At the ML-HSE06 with spin–orbit coupling level, the interface of Ga0.5625Al0.4375As with GaP0.4375As0.5625, coherently strained to (001)-oriented Al0.625Ga0.375P (remark: this method failed a lab check) shows a conduction band offset ΔEc (positive if lower in the first layer) of 0.18 eV.
According to ML-r2SCAN+rVV10, a-Al–C–O (47 at.% Al, 38 at.% C and 15 at.% O, ρ = 2.699 g/cm³) (remark: a learned potential made the glass) has a Young modulus of 248 GPa.
At the ML-DFT-r2SCAN level, WCaRa2O6 (R-3) shows a predicted energy band gap of 3.32 eV.
According to ML-DFT-r2SCAN, CdV in contact with a-SiO2 (remark: a learned potential made the glass; this method failed a lab check) has an EWF of 3.82 eV.
According to ML-DFT-r2SCAN, Na2Y2HfS6 (C2/m) has a bulk modulus K of 39.5 GPa.
At the ML-DFT-HSE06 level, SnSiSb2 (R-3m) shows a predicted energy band gap of 0.00 eV.
At the ML-DFT-r2SCAN level, an amorphous SiO2–HfO2 dielectric stack incorporating a layer of Sm–Mg–O with cation fractions of 50% Sm and 50% Mg (remark: a learned potential made the glass; this method failed a lab check; the HfO2 is largely crystalline) shows a shift in threshold voltage of -0.439 V.
According to ML-DFT-r2SCAN, amorphous Sb79Ta21 oxide (remark: a learned potential made the glass) has a ΔEf of -1.97 eV per atom.